La2O2Se in I4/mmm by ML-HSE06 → total (electronic + ionic) dielectric constant 23.1
GdNbO4 in I41/amd by ML-r2SCAN → total (electronic + ionic) dielectric constant 11.8
Ba2BiTaO6 in C2/m by ML-r2SCAN and HSE06 → total (electronic + ionic) dielectric constant 77
BInNa4Pt4S10 in P-1 by ML-r2SCAN → total (electronic + ionic) dielectric constant 11.7
Ca2AsPO7 in C2/c by ML-r2SCAN → total (electronic + ionic) dielectric constant 8.8
Sn3O2F2 in P21/m by ML-r2SCAN and r2SCAN+rVV10 → total (electronic + ionic) dielectric constant 14.0
Ag2Se4SnSr in I222 by ML-r2SCAN and r2SCAN+rVV10 → total (electronic + ionic) dielectric constant 14.6
BiS2Tl in R-3m by ML-r2SCAN and r2SCAN+rVV10 → total (electronic + ionic) dielectric constant 92
BaCu2O3 in Immm by ML-r2SCAN → total (electronic + ionic) dielectric constant 15.9
CaLa2O6Te in P21/c by ML-r2SCAN+U and HSE06 → total (electronic + ionic) dielectric constant 24.6
CaCr2HgSe8 in I41/amd by ML-r2SCAN → total (electronic + ionic) dielectric constant 15.4
Sr2V3B2O11 in I-4 by ML-r2SCAN+U and HSE06 → total (electronic + ionic) dielectric constant 13.3
Cu2GeS4Sr in Ama2 by ML-r2SCAN → total (electronic + ionic) dielectric constant 10.6
AlHf2LiN4 in Pc by ML-r2SCAN → total (electronic + ionic) dielectric constant 13.5
HIrO2 in Pmn21 by ML-r2SCAN and r2SCAN+rVV10 → total (electronic + ionic) dielectric constant 10.6
Ba2Fe2O5 in Cmcm by ML-r2SCAN → total (electronic + ionic) dielectric constant 21.0